{"compound": "SrCa2Ga2P4", "space_group": "P21", "method": "ML-r²SCAN and r²SCAN+rVV10", "static k value": 16.3}
{"compound": "Ge3O4Cl2H2", "space_group": "I-42m", "method": "ML-r²SCAN+rVV10", "static k value": 6.05}
{"compound": "Co2SiPb7Se14", "space_group": "P63/mmc", "method": "ML-r²SCAN and r²SCAN+rVV10", "static k value": 28.1}
{"compound": "Sn2Ba5O9", "space_group": "C2", "method": "ML-DFT (r2SCAN)", "static k value": 20.8}
{"compound": "AgC2N3", "space_group": "P21/m", "method": "ML-DFT (r2SCAN)", "static k value": 7.0}
{"compound": "metavariscite-type InPO4·2H2O", "method": "ML-DFT (r2SCAN)", "static k value": 6.39}
{"compound": "Rb2S3", "space_group": "P21/m", "method": "ML-r²SCAN and r²SCAN+rVV10", "static k value": 6.22}
{"compound": "GaBaSb", "space_group": "P3m1", "method": "ML-r²SCAN and r²SCAN+rVV10", "static k value": 26.6}
{"compound": "InV2O6·4H2O", "space_group": "C2/c", "method": "ML-r²SCAN+U and HSE06", "static k value": 6.9}
{"compound": "ordered Ga0.25Al0.75Sb", "space_group": "P-43m", "method": "ML-HSEsol", "static k value": 12.1}
{"compound": "Mg3Cu2S4", "space_group": "R-3m", "method": "ML-r²SCAN and r²SCAN+rVV10", "static k value": 14.3}
{"compound": "La2Nd3Y3O12", "space_group": "P-1", "method": "ML-r²SCAN0", "static k value": 18.1}
{"compound": "RbIF6", "space_group": "R-3", "method": "ML-r²SCAN+U and HSE06", "static k value": 6.8}
{"compound": "SmBiTe3", "space_group": "R3m", "method": "ML-DFT (r2SCAN)", "static k value": 32.9}
{"compound": "Fe4Li5Si6O20", "space_group": "P1", "method": "ML-r²SCAN+U and HSE06", "static k value": 7.4}
{"compound": "CoNaF3", "space_group": "R-3c", "method": "ML-r²SCAN+U and HSE06", "static k value": 7.8}
{"compound": "La3GeN4F", "space_group": "Pnma", "method": "ML-r²SCANh", "static k value": 29.6}
{"compound": "ZnMnSi2O6", "space_group": "P21/c", "method": "ML-DFT (r2SCAN)", "static k value": 8.4}
{"compound": "Ti4La4SrO15", "space_group": "P-3c1", "method": "ML-DFT (PBEsol)", "static k value": 95}
{"compound": "Mg3BN3", "space_group": "P63/m", "method": "ML-DFT (r2SCAN)", "static k value": 10.9}
{"compound": "Zn7RbAs5", "space_group": "P4/mmm", "method": "ML-r²SCAN and r²SCAN+rVV10", "static k value": 27.1}
{"compound": "CaSiO3", "space_group": "R3", "method": "ML-r²SCAN+rVV10 and HSE06", "static k value": 9.1}
{"compound": "ordered Rb1.5Li0.5WO4", "space_group": "P-3m1", "method": "ML-DFT (r2SCAN)", "static k value": 8.7}
{"compound": "B2SnSe4", "space_group": "Pnma", "method": "ML-r²SCAN+rVV10 and PBEsol+U", "static k value": 20.6}